Estimates, from a fitted model

For each compound: ML-estimated incompressibility [gigapascals]; ML-estimated thermal conductivity [W/(m K)]
Ir₀.₆₇Ru₀.₃₃ is 340, 120
Fe₂C₂ [Immm, no. 71] is 220, 29
SmH3 is 78, 5.3
Cs₄Hg₃S₅ is 16, 0.54
Cd₀.₅₉Mn₀.₄₁Te is 37, 1.5
TlAuSeCl₁₀ is 11, 0.60
Li₃NbSe₄ is 13, 2.2
Li₉Zr₂Al₄W₄ is 55, 14
EuAs₃Ni is 69, 7.0
Zr₀.₀₄Ti₀.₉₆O₂ is 200, 5.2
Rb₃Ta₂Te₁₈As₄P₆ is 18, 0.63
IrCr is 270, 49
Cr₂SiS₄ [Fddd, no. 70] is 47, 2.1
Dy0.08Er1.92Si4CN6 is 170, 6.3
Mg0.072Al2Zn0.74Cd0.008Fe0.18O4 is 210, 7.4
Ba3MoNb0.75Ta0.25O8.5 is 71, 1.1